Machine-learning estimates for known or invented materials:

Calculations on La(BF₄)₂ in C2/c, monoclinic (evaluated at temperature T = 300 K) with ML-r²SCAN+U yield a phonon frequency below which 50% of the heat is carried of 42.8 cm⁻¹.